Surrogate-model predictions

| Crystal | Method | Remark | Result |
|---|---|---|---|
| TiSi$_{2}$(001) [Cmcm] on cubic C(100) | ML-predicted r2SCAN+rVV10 | this method failed a lab check: work of separation | ideal work of separation (W$_{sep}$) 4.65 J/m² |
| FePt(100) on AgAuF$_{4}$(100) | ML-predicted r2SCAN+rVV10 | this method failed a lab check: work of separation | ideal work of separation (W$_{sep}$) 2.99 J/m² |
| SrMg(110) on In(101) | ML-predicted r2SCAN+rVV10 | - | ideal work of separation (W$_{sep}$) 1.42 J/m² |
| Fm-3m ErSb(100) on R-3m Bi2GeTe4(0001) | ML-predicted r2SCAN+rVV10 | this method failed a lab check: work of separation | ideal work of separation (W$_{sep}$) 0.43 J/m² |
| Co$_{2}$Si(001) on Si(100) | ML-predicted r2SCAN+rVV10 | this method failed a lab check: work of separation | ideal work of separation (W$_{sep}$) 4.15 J/m² |
| CoSn(0001) on InSb(111)A | ML-predicted r2SCAN+rVV10 | this method failed a lab check: work of separation | ideal work of separation (W$_{sep}$) 2.37 J/m² |
| MnPt(001) on Ir(100) | ML-predicted r2SCAN+rVV10 | - | ideal work of separation (W$_{sep}$) 5.52 J/m² |
| LuRh$_{2}$(110) on Ir(111) | ML-predicted r2SCAN+rVV10 | - | ideal work of separation (W$_{sep}$) 4.49 J/m² |
| Pm-3m FeCo(110) on Cmcm ScGe2(021) | ML-predicted r2SCAN+rVV10 | - | ideal work of separation (W$_{sep}$) 3.08 J/m² |
| MgCu$_{2}$(111) on NbSi$_{2}$(0001) | ML-predicted r2SCAN+rVV10 | - | ideal work of separation (W$_{sep}$) 4.16 J/m² |
| V(110)/aluminium diboride-structured MgB$_{2}$(10$\bar{1}$1) interface | ML-predicted r2SCAN+rVV10 | this method has passed no lab check, and failed one on pairs that react | separation work 4.37 J/m² |
| NbRu(101) on ZnSb$_{2}$O$_{6}$(100) | ML-predicted r2SCAN+rVV10 | this method failed a lab check: work of separation | ideal work of separation (W$_{sep}$) 4.45 J/m² |
| YAg(100) on Cr$_{3}$C$_{2}$(001) | ML-predicted r2SCAN+rVV10 | - | ideal work of separation (W$_{sep}$) 3.5 J/m² |